Learned estimates of DFT results for materials that may not exist

According to ML-r2SCAN+rVV10, CaCoC (P4/nmm) has a d ln μ/d ln V of the magnetic moment μ of 1.80.